In place of calculations or measurements, all entries below give a machine-learned model's estimate of what the named method would yield. Some random noise has been added.

Here the relaxed adhesion energy (work per area to split the interface, minimized over which surface keeps the impurity) for Ag(001) deposited over 7.2e14 P atoms per square centimetre on Al-terminated Ti2AlC(0001) (remark: this method has passed no lab check, and failed one on pairs that react) is given by estimated r²SCAN+rVV10 as 1.4 J/m2.
In the case of a single C interstitial at the plane of contact between Pt2Ge and Si(111) (remark: an idealized interface), the interface segregation energy from estimated r²SCAN is -1.7 eV.
Next is the Ta(Cu)-v(Cu) complex in cuprite red copper oxide, where estimated HSE puts the complex binding energy (isolated defects minus complex) for neutral defects at 2.1 eV.
The entry for the H-N pair (H_{i}–N_{Si}) in zinc-blende SiGe (an ordered alloy) records the estimated HSE pair binding energy for neutral defects (energy cost of separating the pair) as 2.2 eV.
The estimated r²SCAN result for the relaxed separation work of the interface between Mo(110) and La2O3(0001) containing 0.40 ML of C (remark: not checked against measurements) is 0.9 J/m2.
The total neutral-cluster binding energy that estimated HSE assigns to a vacancy decorated with three C and one Al on adjacent substitutional sites in diamond-cubic germanium (Fd-3m) is about 0.8 eV.
Our estimated r²SCAN+rVV10 estimate of the relaxed work of separation for Os(0001) deposited over 6.2 F atoms per square nanometre on C54-structured TiSi2(010) (remark: this method has passed no lab check, and failed one on pairs that react) is 2.39 J/m2.
Using estimated HSE, we find that the complex binding energy for neutral pair from neutral constituents (energy released on pairing) for the Cd-Pd pair (Cd<sub>Ge</sub>–Pd<sub>Ge</sub>) in zinc blende Si<sub>0.5</sub>Ge<sub>0.5</sub> (ordered alloy) is 0.04 eV.
For interstitial N next to interstitial W in cubic BAs (F-43m), the binding energy of the complex (neutral pair from neutral constituents, positive means attraction) expected from estimated HSE is about 1.57 eV.
The complex binding energy (positive = bound) for neutral defects that estimated HSE assigns to the Nb_C-Ag_i associate in cubic diamond (C) is about 1.8 eV.
Next is the CuAu(101)/4H-structured SiC(10-10) interface after the addition of P at 4.8 atoms per nm² (remark: not checked against measurements), where estimated r²SCAN puts the interfacial work of separation (both surfaces relaxed, impurity retained by the one that binds it more strongly) at 1.4 J/m2.
Estimated HSE predicts the pairing energy for neutral defects (positive means attraction) for the Co-N pair (Co_Ge–N_i) in zinc-blende SiGe (F-43m, no. 216, long-range-ordered alloy) to be 1.2 eV.
For the Pt(001)-on-Hf-terminated SrHfO3(010) interface carrying 10.5 C atoms per square nanometre (remark: not checked against measurements), the estimated r²SCAN relaxed work of separation (cost per unit area of detaching the film, with the impurity on the more favourable face) is about 1.26 J/m2.
Note that the estimated HSE E_bind for neutral pair from neutral constituents (positive if bound) for the Nb–O complex (Nbᵢ–O_Si) in silicon is 2.05 eV.
Going by estimated r²SCAN, the segregation energy (dopant energy at the best interface site minus that inside the semiconductor) for interstitial W at the plane of contact between Hf5Si3 and Ge(100) (remark: an idealized interface) should be about -3.0 eV.
Property: bulk-to-interface segregation energy; system: interstitial Pt at the boundary between Si(100) and a film of Ti (hcp) (remark: an idealized interface); estimated r²SCAN value: -2.87 eV.
